BSb0.2N0.8 features an ML-estimated elastic constant C12 of 210 gigapascals.
InMn0.9Co0.1O3 features an ML-estimated elastic constant C12 of 120 gigapascals.
La3Pt features an ML-estimated elastic constant C12 of 19 gigapascals.
Al2Ni3Ge3O12 (Ia-3d) features an ML-estimated elastic constant C12 of 120 gigapascals.
In2Ge2N7 features an ML-estimated elastic constant C12 of 170 gigapascals.
PbMg0.88Nb0.12O3 features an ML-estimated elastic constant C12 of 90 gigapascals.